CuLuSe2 [P3m1] / ML-r²SCAN and r²SCAN+rVV10 / ion-clamped dielectric constant: 8.7